Estimates, from a fitted model

Key facts about Ta2PdN3
• ML-estimated electrical resistivity ρ: 12.5 μΩ·cm
Update: PrCaSi ML-estimated average volume per atom is 27.6 Å³.
Nominal ML-estimated fundamental gap of AlCrN3: 1.51 electronvolts
Importantly, the ML-estimated bandgap of Ca2In2Cu5O10 is 1.05 electron volts.
The ML-estimated a lattice parameter of EuTl5Rh [P4/mmm, #123] is close to 0.5097 nm.
Product: Cs2Zn(MoO4)2 (P-1, #2)
ML-estimated highest phonon frequency: 869 cm⁻¹
It is known that NaLaGeO4 has an ML-estimated band gap of 5.4 eV.
So the ML-estimated smallest direct gap of ErSnSe3 is 1.80 eV.
HfScTiNbAl3 is characterized by a room-temperature ML-estimated bulk modulus B of 109 GPa.
Similarly, the ML-estimated thermal conductivity k of NaBiSeO is 0.93 W/(m K).
Summary
Cr0.7Ru0.3 [Pm-3n, #223]
ML-estimated C11: 318 GPa
Bi0.86Sb1.14Te3 (ML-estimated Young's modulus: 47.3 gigapascals)
AuI3's ML-estimated band gap E_g is 1.17 electron volts.
Ca4SbAsO (RT): ML-estimated band-gap energy = 1.5 eV
The standard ML-estimated highest phonon frequency of Ca2MoCoO6 is 23.7 THz.
Gd2BaAl2O7 is characterized by a room-temperature ML-estimated tensile modulus of 287 GPa.